At the ML-r2SCAN level, the (011) surface of Fr2O2 in Immm shows an ionisation energy of 1.71 eV.
At the ML-r2SCAN level, K<sub>4</sub>Na<sub>2</sub>F<sub>7</sub> in No. 166 (for T = 300 K) shows a lattice contribution to thermal conductivity in the isotopically pure limit of 1.45 W m⁻¹ K⁻¹.
At the ML-LDA level, Nb<sub>2</sub>Ni<sub>11</sub>Ge<sub>2</sub>As<sub>5</sub> in No. 8 shows a shear modulus of 68 GPa.
At the ML-r2SCAN level, Ce and La on each other's sites in LaCeHf2O7 in Imma (charge: 0) shows an E<sub>f</sub> (close antisite pair) of 0.15 eV.
According to ML-r2SCAN, amorphous Ti<sub>27.4</sub>Na<sub>10.1</sub>Ge<sub>2.8</sub>O<sub>47.7</sub>N<sub>11.9</sub> (remark: a learned potential made the glass) has a DC dielectric constant of 22.8.
At the ML-r2SCAN+rVV10 level, amorphous Hf<sub>27.6</sub>Nb<sub>4.9</sub>O<sub>67.5</sub> (remark: a learned potential made the glass) shows a formation energy per atom of -3.60 eV/atom.
At the ML-r2SCAN+U level, Li<sub>2</sub>MnFe(PbO<sub>3</sub>)<sub>2</sub> in No. 9 shows a predicted band-gap energy of 1.70 eV.
At the ML-r2SCAN+rVV10 with HSE06 band edges level, trigonal Pr<sub>2</sub>O<sub>3</sub>(0001) deposited on RbHoO<sub>2</sub>(10-11), fit 3 (remark: 4f levels left out) shows a valence band offset ΔE<sub>v</sub> (positive if lower in RbHoO<sub>2</sub>) of -0.04 eV.
According to ML-r2SCAN+rVV10, Ba<sub>2</sub>SiTeSe<sub>2</sub>O in No. 2 has a predicted band-gap energy of 2.45 eV.
According to ML-r2SCAN+rVV10, BaSnAs<sub>2</sub> (211) in No. 122 has a specific surface energy of 0.63 J/m^2.
According to ML-r2SCAN+rVV10, ordered Sr<sub>0.75</sub>Ca<sub>2.25</sub>N<sub>2</sub> in No. 148 (remark: without LO-TO splitting) has an ω<sub>max</sub>(Γ) of 512 1/cm.
At the ML-r2SCAN level, YAl3Ge3 in Cmc21 shows a plasma frequency ω<sub>p</sub> of 1.87 eV.